Estimates from a network trained on simulations for possibly hypothetical materials:

Pb3UO6 (C2/c, #15), interchange of one O atom and one Pb atom, charge: 0
functional: ML-r²SCAN
formation energy of a pair of neighbouring anti-site defects: 5.06 eV

TlRhO3 (R3c, #161)
functional: ML-r²SCAN
effective mass of a hole (m*h): 1.97 m₀

Hf4SiB2As (P-6m2, #187)
functional: ML-r²SCAN
plasma frequency ωp: 3.88 eV

La12In6Sb9S11 (P4mm, #99)
functional: ML-HSE06
estimated bandgap energy: 0.00 eV

TeBi (P4/nmm, #129)
functional: ML-LDA
bulk modulus K: 43.3 GPa

NiTiO3 (R-3, #148), Cr incorporated on the Ti sublattice
functional: ML-r2SCAN with HSE06 band edges
remark: further charges may be stable
(0/-1) acceptor level above the valence band: 2.11 eV

hafnium lutetium aluminum oxynitride glass (Lu/(Hf+Lu+Al) = 0.16, Al/(Hf+Lu+Al) = 0.11, N/(N+O) = 0.52)
functional: ML-r²SCAN
remark: a learned potential made the glass
low-frequency dielectric constant: 22.3

KGdS2 (R-3m, #166)
functional: ML-r²SCAN
conduction-band effective mass: 0.66 m₀